Machine-learning estimates, not calculations

ML-estimated HSE06 predicts that Au at a Si site beside Al substituting for Si in silicon has an energy gain upon Al_Si(-1) + Au_Si(0) → Al_Si–Au_Si(-1) of 0.71 eV. ML-r2SCAN gives Mn(i) carrying total charge +2 in AlN (P63mc) (wurtzite) a migration barrier of 1.82 eV.